Surrogate-model predictions

| Formula | Case | Method | Complex binding energy, Al_Ge(-1) + Be_i(0) → Al_Ge–Be_i(-1) [eV] |
|---|---|---|---|
| α-Ge | Al substituting for Ge paired with a Be interstitial | estimated HSE06 | 0.32 |